Estimated by a model fitted to DFT

We ran ML-predicted HSE06 on Ag on the Hf sublattice as a nearest neighbour of the C_Hf substitutional defect in monoclinic HfO2 (P21/c) (remark: shallow levels aren't counted) and found that its +2/+1 charge-state transition energy above the VBM is 0.37 eV.